Properties predicted by machine learning for real and hypothetical materials (not calculations):

formula  symmetry  system  theory  remark  (1+/0) thermodynamic transition level above the valence band edge [eV]
GaTeCl  Pnnm, No. 58  Ga-site Si (SiGa)  ML-DFT-HSE06  further charges may be stable  2.2
Ca3Si2As4  C2/c, No. 15  vacancy on the As sublattice (VAs)  ML-DD-RSH-CAM  further charges may be stable  1.5